Crystal & Symmetry & Method & Result \\
\hline
ordered Cd$_{0.25}$Hg$_{0.75}$As & Pbca & ML-DFT-r2SCAN & vibrational free energy F$_{vib}$ at T = 298 K -67 meV per atom \\
Ag1 K1 O6 Te1 & C2/c & ML-DFT-r2SCAN & rate of change of the band gap with pressure 11 meV/GPa \\